Machine-learning estimates, not calculations

With ML-r2SCAN, we obtain for Co_i diffusion in Y2O3 (space group Ia-3, No. 206) (bixbyite, q = 0) a migration barrier of 0.79 eV.
Calculations on V_Si-mediated Fe_Si diffusion in SiC (space group P6_3mc, No. 186) (4H, q = +1) with estimated r2SCAN yield a migration barrier of 4.6 eV.
Calculations on S_i diffusion in HfZrO4 (space group Pc, No. 7) (ordered ferroelectric, q = 0) with ML-r2SCAN yield a migration barrier of 0.88 eV.
Calculations on Mo_i diffusion in WS2 (space group P6_3/mmc, No. 194) (bulk 2H, q = +1) with estimated r2SCAN yield a migration barrier of 1.12 eV.
Calculations on V_Zn-mediated Fe_Zn diffusion in ZnSe (q = 0) with ML-predicted r2SCAN yield a migration barrier of 1.41 eV.
With ML-r2SCAN, we obtain for Sn_i diffusion in LiTaO3 (space group R3c, No. 161) (rhombohedral, q = 0) a migration barrier of 0.87 eV.
With estimated r2SCAN, we obtain for O_i diffusion in GaN (q = -2) a migration barrier of 1.43 eV.
Calculations on V_Si-mediated Na_Si diffusion in NiSi2 (space group Fm-3m, No. 225) (fluorite-type) with ML-r2SCAN yield a migration barrier of 1.92 eV.
With estimated HSE06, we obtain for C migration by the vacancy mechanism in ZnTe (space group F-43m) (zinc-blende, on Te's site, paired with a vacancy of Te, charge 0) a migration barrier of 1.96 eV.
Calculations on S_i diffusion in LaAlO3 (space group R-3c, No. 167) (rhombohedral, q = -2) with ML-estimated HSE06 yield a migration barrier of 1.42 eV.
With ML-r2SCAN, we obtain for V_C-mediated Cr_C diffusion in TiC (space group Fm-3m, No. 225) (rock-salt) a migration barrier of 4.55 eV.
Calculations on Co migration by the interstitial mechanism in La2O3 (space group P-3m1) (hexagonal, charge +3) with surrogate r2SCAN yield a migration barrier of 1.48 eV.
Calculations on Nb migration by the interstitial mechanism in ZrO2 (space group P21/c) (monoclinic, charge +5) with ML-predicted r2SCAN yield a migration barrier of 2.16 eV.
Calculations on W_i diffusion in BeO (space group P6_3mc, No. 186) (wurtzite, q = +2) with estimated r2SCAN yield a migration barrier of 2.19 eV.
With ML-predicted HSE06, we obtain for V_Ga-mediated As_Ga diffusion in Ga2O3 (space group C2/m, No. 12) (β-phase, q = -1) a migration barrier of 3.33 eV.
With ML-predicted r2SCAN, we obtain for V_O-mediated S_O diffusion in ZrSiO4 (space group I4_1/amd, No. 141) (zircon-type, q = 0) a migration barrier of 4.01 eV.
With ML-estimated HSE06, we obtain for Te_i diffusion in TiO2 (space group I4_1/amd, No. 141) (anatase, q = +2) a migration barrier of 1.27 eV.
With ML-estimated r2SCAN, we obtain for V_O-mediated C_O diffusion in Sc2O3 (space group Ia-3, No. 206) (bixbyite, q = +2) a migration barrier of 1.76 eV.
With ML-HSE06, we obtain for V_Zn-mediated Fe_Zn diffusion in ZnO (q = +1) a migration barrier of 1.6 eV.
Calculations on V_Ga-mediated La_Ga diffusion in GaSb (q = +3) with ML-HSE06 yield a migration barrier of 2.13 eV.
Calculations on Ca_i diffusion in Cu2O (space group Pn-3m, No. 224) (cuprite, q = +2) with ML-estimated HSE06 yield a migration barrier of 0.3 eV.
With ML-HSE06, we obtain for W_i diffusion in Al2O3 (space group C2/m, No. 12) (θ-phase, q = +6) a migration barrier of 2.9 eV.
Calculations on Sb migration by the vacancy mechanism in Au (space group Fm-3m) (fcc, on Au's site, paired with a vacancy of Au) with ML-predicted r2SCAN yield a migration barrier of 0.66 eV.
With estimated HSE06, we obtain for Bi migration by the interstitial mechanism in SnO (space group P4/nmm) (tetragonal, charge +3) a migration barrier of 1.15 eV.